Estimates from a network trained on simulations for materials that may not exist (not calculations).

R-3m MgB9N(10-11) on Pn-3m Cu2O(110) by ML-r²SCAN+rVV10 with HSE06 band edges → valence offset (film less substrate) 0.3 eV
P63mc CdS(0001)A on R-3c TeO3(0001), fit 2 by ML-r²SCAN+rVV10 with HSE06 band edges → valence offset (film less substrate) 1.8 eV
film of LaNbO4(010) on Na2Se(111), fit 3 by ML-r²SCAN+rVV10 with HSE06 band edges → valence offset (film less substrate) -2.7 eV
film of Bi2Te2Se(0001) on InNbO4(110) by ML-r²SCAN+rVV10 with HSE06 band edges → valence offset (film less substrate) 2.4 eV
R-3m KYS2(10-14) on Pnma SrCaSn(001) by ML-r²SCAN+rVV10 with HSE06 band edges → valence offset (film less substrate) -3.0 eV
film of cubic ZnS(100) on NiCl2(0001) by ML-r²SCAN+rVV10 with HSE06 band edges → valence offset (film less substrate) 2.3 eV
film of SrMg2Bi2(0001) on CuRhO2(01-12) by ML-r²SCAN+rVV10 with HSE06 band edges → valence offset (film less substrate) 1.4 eV
film of FeAs2(010) on NaInS2(10-14) by ML-r²SCAN+rVV10 with HSE06 band edges → valence offset (film less substrate) 0.9 eV